# Output of a DFT surrogate

crystal; symmetry; system; method; remark; result
Ni3PdPt2O9; P-3; -; ML-r²SCAN; -; mean linear CTE at 300 K 6.7 ppm/K
Os2Ir3O12; No. 35; -; ML-r²SCAN; -; formation energy from the elements -0.97 eV per atom
amorphous Ti73W21Bi6 oxide; -; -; ML-r²SCAN+rVV10; a learned potential made the glass; formation energy per atom -2.93 eV per atom
Pb(001) coating on MgF2(101); -; -; ML-r²SCAN+rVV10 with HSE06 band edges; -; φBn 2.70 eV
ZrS3 monolayer/ZrTe2 interface; -; -; ML-r²SCAN+rVV10 with HSE06 band edges; this method failed a lab check; φBn 0.36 eV
Nb2FePtSn2; I-42d; -; ML-r²SCAN; -; directionally averaged lattice thermal conductivity κl at 300 K for a monoisotopic composition (Peierls–Boltzmann equation, r2SCAN) 11.1 W/mK
Gd(PO3)3·6H2O; No. 2; -; ML-r²SCAN+rVV10; -; formation energy from the elements -1.80 eV per atom
Sr2CaTeO6; R-3; Ca migration by the interstitial mechanism, charge: 2, path: the easiest; ML-HSE06 on a learned potential's paths; -; activation energy for migration 0.60 eV
Ta2TiCrNi2; No. 8; (101) slab; ML-r²SCAN; -; meta-GGA (r2SCAN) adsorption energy for *S -3.54 eV
a-As13S9Te78; -; -; ML-r²SCAN+D3; a learned potential made the glass; formation energy per atom 0.12 eV per atom
BiHgIn4Se8; No. 160; -; ML-r²SCAN+rVV10; -; predicted band gap 0.00 eV
K2Gd2GeS5; No. 1; neutral missing S atom (VS), in the sulfur-rich limit; ML-r²SCAN; -; defect formation energy 3.56 eV
Ruddlesden–Popper Sr3Ru2O7; No. 68; -; ML-r²SCAN; -; formation energy from the elements -2.21 eV per atom
As10O3N15; No. 156; -; ML-HSE06; -; predicted band gap 0.88 eV
Ag4Ni7(PO4)6; No. 8; -; ML-r²SCAN+U; -; effective mass of a hole (m*h) 9.4 mₑ
TiPd3Se4O; No. 157; neutral missing O atom (VO), in the oxygen-rich limit; ML-r²SCAN; -; defect formation energy 4.03 eV
GaAs covered by a-Ba0.5Zn0.5O0.73N0.18; -; -; ML-r²SCAN with hybrid band edges; "a learned potential made the glass; this method failed a lab check"; electron barrier from GaAs into Ba0.5Zn0.5O0.73N0.18 0.56 eV
Hg2CdMnS4; No. 121; Cd–Hg antisite pair, charge: 0; ML-r²SCAN; -; E_f (close antisite pair) -0.04 eV
LaxY1−xScO3 (x = 0.5)/AgTaO3 heterojunction, (001) orientation, at the in-plane lattice constant of AgNbO3; -; -; an ML model of a dielectric-dependent hybrid + SOC; this method failed a lab check; electron barrier from La0.5Y0.5ScO3 into AgTaO3 -2.48 eV
BaPdSiAl5; No. 46; -; ML-r²SCAN; -; bulk modulus B0 76 GPa
bilayer WLi2S4; -; -; ML-r²SCAN+rVV10; this method failed a lab check; ideal work of separation 0.183 J/m2
In2WO6; P321; -; ML-r²SCAN+U; -; formation energy from the elements -2.06 eV per atom
CaZrTeO6; No. 163; -; ML-r²SCAN; -; me* 0.84 mₑ
Sr3AsN; P21/c; -; ML-r²SCAN; -; directionally averaged lattice thermal conductivity κl at 300 K for a monoisotopic composition (Peierls–Boltzmann equation, r2SCAN) 1.46 W/mK